Machine-learning estimates, not calculations

| crystal | theory | remark | result |
|---|---|---|---|
| film of Cu3Sn(100) [Pmmn] on ZnS(110) [F-43m] | ML-estimated r2SCAN+rVV10 | this method failed a lab check: work of separation | separation work 0.79 J/m2 |
| film of PtCoO2(01-12) [R-3m] on Fe(110) [Im-3m] | ML-estimated r2SCAN+rVV10 | - | separation work 3.49 J/m2 |
| film of HfO2(001) [P4_2/nmc] on MgBe2N2(0001) [P-3m1] | ML-estimated r2SCAN+rVV10 | - | separation work 1.15 J/m2 |
| film of Nb(110) [Im-3m] on Co3O4(110) [Fd-3m] | ML-estimated r2SCAN+rVV10 | this method failed a lab check: work of separation | separation work 4.95 J/m2 |
| film of ScB2(11-20) [P6/mmm] on NdCd(100) [Pm-3m] | ML-estimated r2SCAN+rVV10 | - | separation work 3 J/m2 |
| film of Cu6Sn5(100) [C2/c] on Ta(110) [Im-3m] | ML-estimated r2SCAN+rVV10 | - | separation work 3.15 J/m2 |
| film of La2O3(01-11) [P-3m1] on Sb2Te3(0001) [R-3m] | ML-estimated r2SCAN+rVV10 | - | separation work 0.42 J/m2 |
| Fm-3m Co2FeSi(100) on Pnma CaTiO3(010) | ML-estimated r2SCAN+rVV10 | this method failed a lab check: work of separation | separation work 2.69 J/m2 |
| film of Zr5Al3C(0001) [P6_3/mcm] on V(111) [Im-3m] | ML-estimated r2SCAN+rVV10 | - | separation work 3.93 J/m2 |
| Zr(0001) on Al-ended Ti2AlC(0001) (211 MAX structure) | ML-estimated r2SCAN+rVV10 | this method has passed no lab check, and failed one on pairs that react | ideal work of separation (W_sep) 3.38 J/m2 |
| film of TbTe(100) [Fm-3m] on Ti3SiC2(0001) [P6_3/mmc] | ML-estimated r2SCAN+rVV10 | - | separation work 2.26 J/m2 |
| film of ZrS2(0001) [P-3m1] on RbN3(100) [I4/mcm] | ML-estimated r2SCAN+rVV10 | - | separation work 0.27 J/m2 |
| film of Ti2GaN(0001) [P6_3/mmc] on BN(110) [F-43m] | ML-estimated r2SCAN+rVV10 | this method failed a lab check: work of separation | separation work 4.09 J/m2 |
| P63/mcm Ti5Si3(0001) on Fd-3m Si(111) | ML-estimated r2SCAN+rVV10 | this method failed a lab check: work of separation | separation work 3.37 J/m2 |
| film of Hf2Te(001) [C2/m] on AuZn(110) [Pm-3m] | ML-estimated r2SCAN+rVV10 | - | separation work 1.42 J/m2 |
| film of ZnSe(110) [F-43m] on PbClF(001) [P4/nmm] | ML-estimated r2SCAN+rVV10 | - | separation work 0.22 J/m2 |
| film of ScNi2(100) [Fd-3m] on Co2MnGa(111) [Fm-3m] | ML-estimated r2SCAN+rVV10 | - | separation work 4.43 J/m2 |
| I4/mcm CuAl2(101) on I4/mmm In(110) | ML-estimated r2SCAN+rVV10 | - | separation work 1.45 J/m2 |
| film of V2C(110) [Pbcn] on LiPd(10-11) [P-6m2] | ML-estimated r2SCAN+rVV10 | - | separation work 3.18 J/m2 |
| film of Ho(0001) [P6_3/mmc] on ScRh3(111) [Pm-3m] | ML-estimated r2SCAN+rVV10 | - | separation work 3.89 J/m2 |
| film of ScPt3(110) [Pm-3m] on Cu3Ge(001) [Pmmn] | ML-estimated r2SCAN+rVV10 | - | separation work 3.46 J/m2 |
| film of LaCd(111) [Pm-3m] on LaRu2(111) [Fd-3m] | ML-estimated r2SCAN+rVV10 | - | separation work 2.98 J/m2 |
| film of Ru(10-10) [P6_3/mmc] on NiSi2(111) [Fm-3m] | ML-estimated r2SCAN+rVV10 | - | separation work 4.06 J/m2 |
| film of Zr2InN(10-10) [P6_3/mmc] on Ti2Se(100) [Pnnm] | ML-estimated r2SCAN+rVV10 | - | separation work 2.59 J/m2 |
| film of LaTe(100) [Fm-3m] on Ti3O(0001) [P-31c] | ML-estimated r2SCAN+rVV10 | - | separation work 1.83 J/m2 |
| C2/m NbAs2(10-1) on P4/nmm ZrSiS(001) | ML-estimated r2SCAN+rVV10 | - | separation work 0.72 J/m2 |
| film of Hf(10-10) [P6_3/mmc] on TiB2(10-12) [P6/mmm] | ML-estimated r2SCAN+rVV10 | - | separation work 4.64 J/m2 |
| film of Ag2ZnSiO4(010) [Pc] on PtS(101) [P4_2/mmc] | ML-estimated r2SCAN+rVV10 | - | separation work 1.31 J/m2 |
| film of Cu(111) [Fm-3m] on Li2PdO2(001) [Immm] | ML-estimated r2SCAN+rVV10 | this method failed a lab check: work of separation | separation work 0.83 J/m2 |
| film of Ti(0001) on ZrO2(100) (polar orthorhombic hafnia type) | ML-estimated r2SCAN+rVV10 | this method failed a lab check: a work of adhesion's change between two substrates | ideal work of separation (W_sep) 3.17 J/m2 |
| film of CrB(010) [Cmcm] on Li2CeP2(0001) [P-3m1] | ML-estimated r2SCAN+rVV10 | this method failed a lab check: work of separation | separation work 2.13 J/m2 |
| I4/m Ta4N5(100) on P4/mcc TaTe4(100) | ML-estimated r2SCAN+rVV10 | - | separation work 1.32 J/m2 |